Rough figures, taken from calculations and perturbed at random.

System: the Ti–Zr complex (TiHf–ZrHf) in o-HfO$_{2}$ (Pca2$_{1}$, orthorhombic); functional: approximate hybrid DFT (HSE06); (0/−1) defect level below the bottom of the conduction band: 2.55 eV.
This section concerns the Sc–Ti complex (ScHf–TiHf) in HfZrO$_{4}$ (Pc, monoclinic, atomically ordered alloy) (remark: the host may rearrange around Sc_Hf–Ti_Hf(+1); the host may rearrange around Sc_Hf–Ti_Hf(+2)), whose (+2/+1) defect level below the bottom of the conduction band in approximate hybrid DFT (HSE06) is about 5.27 eV.
The table lists the approximate hybrid DFT (HSE06) (−2/−3) defect level below the bottom of the conduction band for the Na–vacancy complex (NaCa–VCa) in cubic CaF$_{2}$ (remark: Na_Ca–v_Ca(-3) may not be converged) as 6.83 eV.
System: the Si–vacancy complex (SiGa–VIn) in CuAu-I ordered InGaAs$_{2}$ (atomically ordered alloy) (remark: Si_Ga–v_In(-1) can rearrange into a lower defect; Si_Ga–v_In can rearrange into a lower defect); functional: approximate hybrid DFT (HSE06); (0/−1) defect level below the bottom of the conduction band: 0.3 eV.
For Zn on Si's site next to interstitial Ni in diamond cubic Si (Fd-3m), the approximate hybrid DFT (HSE06) (0/−1) defect level below the bottom of the conduction band is about 0.5 eV.
In the case of the Zr–Li complex (Zr$_{Hf}$–Li$_{i}$) in monoclinic HfO$_{2}$ (P2$_{1}$/c, monoclinic) (remark: some electrons of Zr_Hf–Li_i(0) may be the host's own), the (+1/0) defect level below the bottom of the conduction band from approximate hybrid DFT (HSE06) is about 0.03 eV.
The short answer is that the approximate hybrid DFT (HSE06) (0/−2) defect level below the bottom of the conduction band for the S–O complex (S$_{O}$–O$_{i}$) in beta-Ga$_{2}$O$_{3}$ (C2/m, monoclinic) is about -0.2 eV.
The approximate hybrid DFT (HSE06) result for the (+2/+1) defect level below the bottom of the conduction band of the P–Sn complex (PIn–SnIn) in InP is 0.80 eV.
We consider the La–Si complex (LaHf–SiHf) in zircon-type HfSiO$_{4}$, for which the approximate hybrid DFT (HSE06) (−1/−2) defect level below the bottom of the conduction band is 1.46 eV.
The short answer is that the approximate hybrid DFT (HSE06) (+2/+1) defect level below the bottom of the conduction band for an oxygen divacancy (VO–VO) in rutile GeO$_{2}$ is about 1.1 eV.
At the approximate hybrid DFT (HSE06) level, the (−1/−2) defect level below the bottom of the conduction band for the vacancy–H complex (V$_{O}$–H$_{i}$) in zircon (ZrSiO$_{4}$) is about 1.2 eV.
Approximate hybrid DFT (HSE06) predicts the (+1/0) defect level below the bottom of the conduction band for the B–Fe complex (B$_{Si}$–Fe$_{i}$) in Si to be about 1.1 eV.
The approximate hybrid DFT (HSE06) prediction for the (+2/+1) defect level below the bottom of the conduction band of the Ge–O complex (Ge$_{La}$–O$_{i}$) in hexagonal La$_{2}$O$_{3}$ (P$\bar{3}$m1, trigonal) is 4.3 eV.
According to approximate hybrid DFT (HSE06), the (0/−2) defect level below the bottom of the conduction band for the Ga–H complex (Ga$_{Si}$–H$_{i}$) in α-quartz SiO$_{2}$ equals about 1.0 eV.
The approximate hybrid DFT (HSE06) result for the (+5/+4) defect level below the bottom of the conduction band of the N–vacancy complex (NO–VO) in bixbyite Y$_{2}$O$_{3}$ (remark: N_O–v_O(+5) may not be converged) is 5.3 eV.
